Surrogate-model predictions

monoclinic HfO2 in P21/c, Re on Hf's site next to Sc on Hf's site by surrogate HSE06 -> pair binding energy (positive if bound) for (Re_Hf–Sc_Hf)^2+ formed from Re_Hf^3+ + Sc_Hf^- 0.76 eV
alpha-Al2O3 in R-3c, Br on O's site next to Y on Al's site by surrogate HSE06 -> pair binding energy (positive if bound) for (Br_O–Y_Al)^3+ formed from Br_O^2+ + Y_Al^+ 0.44 eV